Estimated by a model fitted to DFT

Compound	Method	Remark	Result
hexagonal YCu5(10-10)/cubic NaCl(100) interface	ML-predicted r2SCAN+rVV10	this method failed a lab check: work of separation	separation work 0.55 J m-2
Y-terminated YB2(0001)/CuPd(110) interface	ML-predicted r2SCAN+rVV10	this method has passed no lab check, and failed one on pairs that react	ideal work of separation (W_sep) 3.64 J m-2
I4/mmm TiAl3(001) on Fm-3m CdO(100)	ML-predicted r2SCAN+rVV10	this method failed a lab check: work of separation	separation work 2.37 J m-2
P4/mmm TiAl(001) on F-43m NiMnSb(110)	ML-predicted r2SCAN+rVV10	-	separation work 3.68 J m-2
hexagonal TaB2(0001)/orthorhombic Ru5Si3(010) interface	ML-predicted r2SCAN+rVV10	-	separation work 5.53 J m-2
P213 PtAl(111) on Pm-3m TiTc(111)	ML-predicted r2SCAN+rVV10	-	separation work 4.77 J m-2
hexagonal Be(10-11)/face-centered cubic Au(110) interface	ML-predicted r2SCAN+rVV10	-	separation work 3.05 J m-2
α-Ga(111)/B2 LiTl(110) interface	ML-predicted r2SCAN+rVV10	-	separation work 1.32 J m-2
orthorhombic Ag3Sn(100)/CsCl-type TbMg(110) interface	ML-predicted r2SCAN+rVV10	-	separation work 2.03 J m-2
hexagonal NiSb(10-11)/H-phase Ti2AlN(0001) interface	ML-predicted r2SCAN+rVV10	-	separation work 3.84 J m-2
cubic LiCl(100)/monoclinic In2Ge2O7(010) interface	ML-predicted r2SCAN+rVV10	-	separation work 1.01 J m-2
Ta-terminated tungsten carbide-structured TaN(0001)/Mg(0001) interface	ML-predicted r2SCAN+rVV10	this method has passed no lab check, and failed one on pairs that react	ideal work of separation (W_sep) 2.94 J m-2
hexagonal NdGa2(0001)/monoclinic Ta2O5(100) interface	ML-predicted r2SCAN+rVV10	this method failed a lab check: work of separation	separation work 1.91 J m-2
Pm-3m BaSnO3(110) on R-3m Ca2PI(0001)	ML-predicted r2SCAN+rVV10	-	separation work 0.34 J m-2
hexagonal Hf(10-10)/hexagonal MoC(11-20) interface	ML-predicted r2SCAN+rVV10	-	separation work 5.7 J m-2
tetragonal NbAs(001)/tetragonal TiAl(001) interface	ML-predicted r2SCAN+rVV10	-	separation work 4.21 J m-2
K(110) on LiF(001) (rock salt structure)	ML-predicted r2SCAN+rVV10	this method failed a lab check: a work of adhesion's change between two substrates	ideal work of separation (W_sep) 0.23 J m-2
P63/mmc Zr2InN(0001) on Fm-3m Pt(100)	ML-predicted r2SCAN+rVV10	-	separation work 6.62 J m-2
bct In(001)/monoclinic Ni3Sn4(20-1) interface	ML-predicted r2SCAN+rVV10	-	separation work 1.83 J m-2
P4/mmm NbIr(100) on I4/mcm Ta2B(001)	ML-predicted r2SCAN+rVV10	-	separation work 5.82 J m-2
Fm-3m TiC(100) on R-3m PtCoO2(11-20)	ML-predicted r2SCAN+rVV10	-	separation work 2.1 J m-2
tetragonal BaNb4O6(100)/kesterite-type Cu2ZnGeTe4(001) interface	ML-predicted r2SCAN+rVV10	this method failed a lab check: work of separation	separation work 1.88 J m-2
Al(001) on NbC(110) (rock salt structure)	ML-predicted r2SCAN+rVV10	this method has passed no lab check, and failed one on pairs that react	ideal work of separation (W_sep) 3.35 J m-2
B-terminated ScB2(0001)/Y(0001) interface	ML-predicted r2SCAN+rVV10	this method has passed no lab check, and failed one on pairs that react	ideal work of separation (W_sep) 5.26 J m-2
orthorhombic Rb2Se3(010)/cubic AlP(100) interface	ML-predicted r2SCAN+rVV10	-	separation work 0.79 J m-2
cubic CaO(100)/cubic LaAlO3(100) interface	ML-predicted r2SCAN+rVV10	-	separation work 1.21 J m-2
trigonal Ta2C(01-11)/cubic HfRu(110) interface	ML-predicted r2SCAN+rVV10	-	separation work 3.95 J m-2
Im-3m Ta(110) on Cmc21 K2S3(100)	ML-predicted r2SCAN+rVV10	this method failed a lab check: work of separation	separation work 3.26 J m-2
P6222 TaGe2(0001) on P42/mnm SnO2(101)	ML-predicted r2SCAN+rVV10	this method failed a lab check: work of separation	separation work 2.35 J m-2
ZrSiO4(101)/Hf(0001) interface	ML-predicted r2SCAN+rVV10	this method failed a lab check: a work of adhesion's change between two substrates	ideal work of separation (W_sep) 1.99 J m-2
tetragonal Nb5Si3(101)/β-Co(110) interface	ML-predicted r2SCAN+rVV10	-	separation work 4.18 J m-2
B2 PrHg(110)/cubic ScPt(110) interface	ML-predicted r2SCAN+rVV10	-	separation work 1.96 J m-2